Surrogate-model predictions

## YCuS$_2$(001) covered by neodymium oxide (01$\bar{1}$1)
ML-predicted r2SCAN+rVV10 results
W$_{sep}$: 0.85 J m⁻²

## Pm-3m ThRh3(110) on P63/mmc MoS2(0001)
ML-predicted r2SCAN+rVV10 results
remark: this method failed a lab check: work of separation
W$_{sep}$: 1.68 J m⁻²

## S-terminated Ti$_2$SC(0001) (211 MAX type) covered by copper(111)
ML-predicted r2SCAN+rVV10 results
remark: this method has passed no lab check, and failed one on pairs that react
W$_{sep}$: 1.82 J m⁻²

## thallium tetrafluoroaluminate (001) covered by barium peroxide (001)
ML-predicted r2SCAN+rVV10 results
W$_{sep}$: 0.26 J m⁻²